# Properties predicted by machine learning for known or invented materials

We ran ML-r2SCAN on an isolated U solute atom in Ho in Im-3m, No. 229 and found that its heat of solution from its element is 0.81 eV.
When Y3Ni7As4 in C2/m, No. 12 is calculated with ML-r2SCAN, the bulk modulus is 137 GPa.
We ran ML-r2SCAN+rVV10 on Fe12H16Cl4N2O6Cu in P-1, No. 2 and found that its shear modulus is 16.7 GPa.
When Sr2CaIn2Bi4Se12 in C2/c, No. 15 is calculated with ML-r2SCAN (remark: without LO-TO splitting), the top optical phonon is 219 cm-1.
We ran ML-r2SCAN+rVV10 on amorphous SiSe4 (remark: a learned potential made the glass) and found that its formation energy is -0.21 eV/atom.
We ran ML-HSE06 on Mg on Se's site in MgBe2Se3 in Fdd2 (remark: further charges may be stable) and found that its transition level above valence band (0/-1) is 3.11 eV.
We ran ML-r2SCAN on K3NaLi2CdF8 in P-1, No. 2 and found that its hole mass is 9.0 m_e.
We ran ML-r2SCAN on the (100) CaLaCu5Ir2Pd2 surface in F-43m, No. 216 and found that its surface energy is 1.42 J/m2.
We ran ML-r2SCAN on Ho2Te4O11 in Pbca, No. 61 (remark: without LO-TO splitting) and found that its top optical phonon is 818 cm-1.
We ran ML-r2SCAN on As2O5 in Cc, No. 9 and found that its electronic permittivity by r2SCAN is 3.38.
We ran ML-r2SCAN+rVV10 on Ag(111) bonded to TiN(110) (remark: this method failed a lab check) and found that its work of separation is 2.02 J/m².
We ran ML-r2SCAN+rVV10 with HSE06 band edges on Cu(001) bonded to CaF2(111) and found that its electron barrier is 3.70 eV.